ML-r2SCAN+U predicts that Tl₂Ni₃(AsO₄)₂(OH)₂ (space group C2/m, No. 12) has a phonon free energy F_ph(298 K) of 56 meV atom⁻¹.

ML-r2SCAN+U gives MnGaCrO₄ (space group Imma, No. 74) a phonon free energy F_ph(298 K) of 50 meV atom⁻¹.

ML-r2SCAN meta-GGA predicts that GdP (space group Fm3̄m, No. 225) has a phonon free energy F_ph(298 K) of -18 meV atom⁻¹.

ML-r2SCAN meta-GGA predicts that Ag5(VO4)Te (space group P4/nmm) has a phonon free energy F_ph(298 K) of -20 meV atom⁻¹.

ML-r2SCAN+U gives NiCa(RuO₃)₂ (space group C2, No. 5) a phonon free energy F_ph(298 K) of 41 meV atom⁻¹.

ML-r2SCAN meta-GGA gives Bi₃Cu₃O₁₁ (space group Pn3̄, No. 201) a phonon free energy F_ph(298 K) of 29 meV atom⁻¹.

ML-r2SCAN+rVV10 predicts that AgIn₂AsO₂ (space group I4̄m2, No. 119) has a phonon free energy F_ph(298 K) of -18 meV atom⁻¹.

ML-r2SCAN meta-GGA gives ScNi₃P₂ (space group C2/m, No. 12) a phonon free energy F_ph(298 K) of 10 meV atom⁻¹.

ML-r2SCAN meta-GGA gives Ag₂MnHfSe₄ (space group I4̄2m, No. 121) a phonon free energy F_ph(298 K) of -58 meV atom⁻¹.

ML-r2SCAN meta-GGA predicts that YFe₅ (space group P6/mmm, No. 191) has a phonon free energy F_ph(298 K) of -13 meV atom⁻¹.

ML-r2SCAN meta-GGA predicts that RbLi₂Ga₂(BO₃)₃ (space group P2/c, No. 13) has a phonon free energy F_ph(298 K) of 71 meV atom⁻¹.

ML-r2SCAN+rVV10 gives ordered Mg₀.₂₅Zn₀.₇₅S (space group I4̄2m, No. 121) a phonon free energy F_ph(298 K) of -1 meV atom⁻¹.

ML-r2SCAN+rVV10 predicts that Ba₉Np₃Se₁₃S₂ (space group P3̄m1, No. 164) has a phonon free energy F_ph(298 K) of -54 meV atom⁻¹.

ML-r2SCAN meta-GGA predicts that KBiW2O8 (space group Fdd2) has a phonon free energy F_ph(298 K) of 28 meV atom⁻¹.

ML-r2SCAN meta-GGA gives BaY2Mg3SiO9 (space group R-3) a phonon free energy F_ph(298 K) of 46 meV atom⁻¹.

ML-r2SCAN meta-GGA gives SrZrSi₃O₉ (space group P1̄, No. 2) a phonon free energy F_ph(298 K) of 67 meV atom⁻¹.

ML-r2SCAN+U gives BiTlIrO₆ (space group P4₂nm, No. 102) a phonon free energy F_ph(298 K) of 22 meV atom⁻¹.

ML-r2SCAN meta-GGA gives ScZn₃Ga₃Bi₂O₁₂ (space group P2₁/m, No. 11) a phonon free energy F_ph(298 K) of 30 meV atom⁻¹.

ML-r2SCAN+U predicts that La₂Co(SO₄)₂(PoO₃)₂ (space group C2/m, No. 12) has a phonon free energy F_ph(298 K) of 42 meV atom⁻¹.

ML-r2SCAN+rVV10 gives Cu2HgGeSSe3 (space group Cm) a phonon free energy F_ph(298 K) of -38 meV atom⁻¹.

ML-r2SCAN meta-GGA gives Cu₅ScS₄ (space group Immm, No. 71) a phonon free energy F_ph(298 K) of -23 meV atom⁻¹.

ML-r2SCAN meta-GGA predicts that BaNdCoO4 (space group P21/c) has a phonon free energy F_ph(298 K) of 14 meV atom⁻¹.

ML-r2SCAN+rVV10 predicts that BiBSc₂S₆ (space group C2, No. 5) has a phonon free energy F_ph(298 K) of 4 meV atom⁻¹.

ML-r2SCAN meta-GGA gives Nd3Eu3Sb2O14 (space group Cmcm) a phonon free energy F_ph(298 K) of 28 meV atom⁻¹.

ML-r2SCAN meta-GGA predicts that Na4Mg4FeH16Ru (space group Cc) has a phonon free energy F_ph(298 K) of 117 meV atom⁻¹.

ML-r2SCAN meta-GGA gives CaLu₅Sc₅SiO₁₈ (space group Pc, No. 7) a phonon free energy F_ph(298 K) of 39 meV atom⁻¹.

ML-r2SCAN meta-GGA gives Cu2ZrF6 (space group Pnnm) a phonon free energy F_ph(298 K) of -4 meV atom⁻¹.

ML-r2SCAN+rVV10 gives ordered Sr₀.₇₅Ca₀.₂₅S (space group Cmmm, No. 65) a phonon free energy F_ph(298 K) of -18 meV atom⁻¹.

ML-r2SCAN meta-GGA predicts that Zr₄CuN (space group P4/mcc, No. 124) has a phonon free energy F_ph(298 K) of -8 meV atom⁻¹.

ML-r2SCAN+U gives Bi₂Fe₂O₅ (space group P3, No. 143) a phonon free energy F_ph(298 K) of 8 meV atom⁻¹.

ML-r2SCAN+U predicts that K₂BiPuO₆ (space group Fm3̄m, No. 225) has a phonon free energy F_ph(298 K) of 1 meV atom⁻¹.

ML-r2SCAN meta-GGA predicts that Y₂RuCd (space group P4/mmm, No. 123) has a phonon free energy F_ph(298 K) of -47 meV atom⁻¹.